ML estimates for known or invented materials:

Calculations on a neutral selenium vacancy in K₂SiSe₄ (#12) (Se-rich) with ML-r2SCAN+rVV10 yield an E_form of 0.71 eV. With ML-r2SCAN+rVV10, we obtain for a neutral indium vacancy in In₁₀RhS₁₀ (#55) (In-rich) an E_form of 0.89 eV. With ML-r2SCAN, we obtain for a neutral selenium vacancy in TlHgSe (#14) (Se-rich) an E_form of 1.57 eV. Calculations on a neutral oxygen vacancy in Sr₄Zr₃O₁₀ (#139) (O-rich) with ML-r2SCAN yield an E_form of 6.52 eV. With ML-r2SCAN, we obtain for a neutral nitrogen vacancy in La₆C₂NSe₃ (#146) (N-rich) an E_form of 3.29 eV. With ML-r2SCAN, we obtain for a neutral oxygen vacancy in CrLi₂O₄ (#15) (O-rich) an E_form of 2.64 eV. Calculations on a neutral carbon vacancy in Y₂RhAgC (#123) (C-rich) with ML-r2SCAN yield an E_form of 1.20 eV. With ML-r2SCAN, we obtain for a neutral oxygen vacancy in CaLaGaTiO₆ (#146) (O-rich) an E_form of 5.69 eV.